Wherever a method is named below, the value is a machine-learned estimate of what it would give, not a calculation or measurement. Some random noise has been added.

ML-r2SCAN | Sr(111) on ζ-Fe2N-type V2C(111) with 13.5 atoms of Si per square nanometre between them (remark: not checked against measurements) | relaxed work of adhesion | about 1.88 J/m²
Entry for the Al(001)/Al-ended aluminium diboride-type AlB2(0001) interface with F at 4.3 atoms per nm² (remark: not checked against measurements): ML-r2SCAN work of separation (relaxed, with the impurity staying on whichever surface gives the lower energy) = 0.73 J/m2.
Result for FeB-type TiB(210) covered first with 0.58 ML of Cl and then with Cr(110) (remark: not checked against measurements), ML-r2SCAN level, work of separation: about 0.6 J/m2.
The value we adopt for the ML-r2SCAN+rVV10 relaxed work of adhesion of Pd-ended delafossite-type PdCoO2(0001) coated with Pt3Sn(111), with an amount of Cl equivalent to 1/2 ML at the boundary (remark: this method has passed no lab check, and failed one on pairs that react) is 0.9 J/m2.
For the relaxed separation work for a film of Au(001) on delafossite-type PtCoO2(01-12) with 1.3e15 atoms/cm² of Cr at the interface (remark: not checked against measurements), the ML-r2SCAN value is 2.6 J/m2.
The predicted relaxed work of adhesion for the Rh(111)/lithium niobate-type LiNbO3(11-20) interface with O impurities at 1.3e15 cm⁻² (remark: this method failed a lab check: a work of adhesion's change between two substrates), using ML-r2SCAN+rVV10, is about 0.6 J/m2.
The ML-r2SCAN+rVV10 functional places the interfacial work of separation for Cr(110) bonded to MgO(001) (rock salt structure) with H impurities at 2.5e14 cm⁻² in between (remark: this method failed a lab check: a work of adhesion's change between two substrates) at 0.70 J/m².
What does ML-r2SCAN+rVV10 give for the relaxed separation work (lower of the values for leaving the impurity on the film or on the substrate) of Cu(111) in contact with Fe2P-type Pd2Si(0001) across an interface containing a sheet density of 1.1e15 C atoms per cm² (remark: this method has passed no lab check, and failed one on pairs that react)? about 1.6 J/m².
The entry for the Rh(111)/β-gallia-type Ga2O3(010) stack with 8.0 Cl atoms per square nanometre between the layers (remark: this method failed a lab check: a work of adhesion's change between two substrates) records the ML-r2SCAN+rVV10 film-substrate work of separation (including relaxation, with the impurity remaining on the surface where it is more stable) as 0.4 J/m2.
Turning to the W(110)/rhombohedral perovskite-type LaAlO3(11-20) interface with Cl impurities at 7.4e14 cm⁻² (remark: this method failed a lab check: a work of adhesion's change between two substrates), the ML-r2SCAN+rVV10 interfacial work of separation (both surfaces relaxed, impurity retained by the one that binds it more strongly) amounts to 0.45 J/m².
The ML-r2SCAN+rVV10 data give the relaxed work of adhesion for the TiN(001)/tetragonal zirconia-type HfO2(101) junction incorporating a sheet density of 4.5e14 H atoms per cm² (remark: this method failed a lab check: a work of adhesion's change between two substrates) as about 1.44 J/m².
Entry for a layer of Cr(110) on a substrate of Ta2C(0001) (anti-CdI2 structure) with 1/4 ML of C sandwiched between them (remark: not checked against measurements): ML-r2SCAN film-substrate work of separation (including relaxation, with the impurity remaining on the surface where it is more stable) = 5.8 J/m².
The ML-r2SCAN+rVV10 work of separation (relaxed separated slabs minus the joined interface, per unit area, with the impurity on its preferred side) for Pt(001) on RuO2(110) (rutile structure) with 2.0e14 atoms/cm² of F trapped beneath the film (remark: this method has passed no lab check, and failed one on pairs that react) is 1.8 J/m2.
For a system consisting of the Rh(001)/tetragonal zirconia-type HfO2(101) interface with 8.9 atoms of S per square nanometre (remark: not checked against measurements), the ML-r2SCAN relaxed separation work (lower of the values for leaving the impurity on the film or on the substrate) is 0.10 J/m2.
